A fitted model's guesses for known or invented materials (not first-principles results).

* Dy2NaS [Cmcm]: ML-r2SCAN bulk modulus 41.0 GPa
* Ba2Zn8Ag3Ge7Rh14 [P-42m]: ML-r2SCAN bulk modulus 120 GPa